These calculated values have been blurred a little, so none is exact.

The valence band offset Ev(Al₀.₈₇₅Ga₀.₁₂₅As) − Ev(Al₀.₁₂₅Ga₀.₈₇₅As₀.₉₃₇₅P₀.₀₆₂₅) that approximate HSE06 with spin–orbit coupling assigns to the Al₀.₈₇₅Ga₀.₁₂₅As/Al₀.₁₂₅Ga₀.₈₇₅As₀.₉₃₇₅P₀.₀₆₂₅ heterojunction, (001) orientation, at the in-plane lattice constant of GaAs is -0.6 eV.
The valence band offset Ev(InP) − Ev(In₀.₇₅Al₀.₂₅As) for the InP/In₀.₇₅Al₀.₂₅As heterojunction, (001) orientation, at the in-plane lattice constant of InAs₀.₁₂₅P₀.₈₇₅, according to approximate HSE06 with spin–orbit coupling, is about -0.4 eV.
We consider the Cd₀.₈₇₅Mg₀.₁₂₅Se/ZnSe₀.₁₈₇₅Te₀.₈₁₂₅ heterojunction, (001) orientation, at the in-plane lattice constant of ZnTe, for which the approximate HSE06 with spin–orbit coupling valence band offset Ev(Cd₀.₈₇₅Mg₀.₁₂₅Se) − Ev(ZnSe₀.₁₈₇₅Te₀.₈₁₂₅) is -0.66 eV.
For a system consisting of the Al₀.₇₅Ga₀.₂₅As₀.₁₈₇₅Sb₀.₈₁₂₅/Al₀.₅₆₂₅Ga₀.₄₃₇₅As₀.₁₂₅Sb₀.₈₇₅ heterojunction, (110) orientation, at the in-plane lattice constant of GaSb, the approximate HSE06 with spin–orbit coupling valence band offset Ev(Al₀.₇₅Ga₀.₂₅As₀.₁₈₇₅Sb₀.₈₁₂₅) − Ev(Al₀.₅₆₂₅Ga₀.₄₃₇₅As₀.₁₂₅Sb₀.₈₇₅) is about -0.3 eV.
As for the Si₀.₆₂₅Ge₀.₃₇₅/Si₀.₅Ge₀.₅ heterojunction, (001) orientation, at the in-plane lattice constant of Si₀.₅Ge₀.₅, the valence band offset Ev(Si₀.₆₂₅Ge₀.₃₇₅) − Ev(Si₀.₅Ge₀.₅) with approximate HSE06 with spin–orbit coupling comes out at about 0.00 eV.
This section concerns the GaSb/Hg₀.₁₈₇₅Cd₀.₈₁₂₅S₀.₇₅Te₀.₂₅ heterojunction, (110) orientation, at the in-plane lattice constant of GaSb, whose valence band offset Ev(GaSb) − Ev(Hg₀.₁₈₇₅Cd₀.₈₁₂₅S₀.₇₅Te₀.₂₅) in approximate HSE06 with spin–orbit coupling is 1.15 eV.
